Estimates, from a fitted model

Columns: ML-estimated modulus of compression [gigapascals]; ML-estimated energy of formation [eV/at.]; ML-estimated Young's modulus [GPa]
CuKBr3: 15.2 -1.12 18.4
Al2ZnC4N4: 43.7 -0.28 45.3
HfO4Zn2: 160 -2.68 168
Tb2Mn3P6: 97 -0.93 165
Y8Ti2S3Se13: 66 -1.91 82
SnS3: 28.4 -0.49 45.9
Ga3As3Pt2S4O25: 37.8 -1.46 59
Si17Ag4F15: 43.9 -1.39 57
Zn7.99Be0.01Cu5: 122 -0.13 156
VNbTa: 193 -0.06 135
Ir2Eu: 174 -0.58 175
K0.08Na0.92F: 46.0 -2.98 67
FePd2.85Pt0.15: 191 -0.17 180
Ti2Ta3Pr9O5: 81 -1.50 94
Cs4Ge24: 52 -0.09 72
Sr0.02Ca0.98CO3: 70 -2.53 83
Mg3Te3Ru2S4: 66 -0.84 72
YbCu7.9Ga4.1 [I4/mmm]: 117 -0.23 124
CdTm2Si2: 91 -0.68 150
Sr2BaTl2Cu2Se8: 38.1 -1.06 44.7
PdCdO2: 138 -0.95 114
Ni6In5: 122 -0.23 142
NaIn3Te5: 19.9 -0.53 24.4
Na0.54Ca0.86Mg0.46Ti0.14Si2O6: 103 -3.18 150